- Zr2Sc4Zn3Ga3 [P4/mmm]: ML-r2SCAN meta-GGA plasma frequency ω_p 2.70 eV
- LiLaYO3 [P-3m1]: ML-r2SCAN, from the Fermi surface ⟨ω_p⟩ 2.54 eV
- FeNi3Ge3As [Pm]: ML-r2SCAN meta-GGA plasma frequency ω_p 2.97 eV
- Hf3NbC4 [P6_3/mmc]: ML-r2SCAN meta-GGA plasma frequency ω_p 3.23 eV
- Mg3Co7B2 [R-3m]: ML-r2SCAN meta-GGA plasma frequency ω_p 2.66 eV
- La4HfAl2Ge3Pt12 [P-4m2]: ML-r2SCAN meta-GGA plasma frequency ω_p 3.18 eV
- ordered Hf2.5Zr0.5Mn2 [P4/mmm]: ML-r2SCAN meta-GGA plasma frequency ω_p 3.23 eV
- Hf3CuRh2Ga2Al [Amm2]: ML-r2SCAN meta-GGA plasma frequency ω_p 3.14 eV
- Mo3IrBe3B2 [P-62m]: ML-r2SCAN meta-GGA r2SCAN plasma frequency 3.80 eV
- Y2Cu3AgAl4 [P-4m2]: ML-r2SCAN meta-GGA plasma frequency ω_p 5.72 eV
- Sr12Ga2Fe9Cu4 [Cmcm]: ML-r2SCAN meta-GGA plasma frequency ω_p 1.41 eV
- SrNi2Sb2 [P4/nmm]: ML-r2SCAN meta-GGA plasma frequency ω_p 4.07 eV
- FeCo14Ga [Cmmm]: ML-r2SCAN meta-GGA plasma frequency ω_p 5.58 eV
- La2Pd3PtIn2 [P3m1]: ML-r2SCAN meta-GGA plasma frequency ω_p 4.58 eV
- Y2Si2NO [C2/c]: ML-r2SCAN meta-GGA plasma frequency ω_p 3.17 eV
- Mn2CoPd [P1]: ML-r2SCAN meta-GGA plasma frequency ω_p 2.51 eV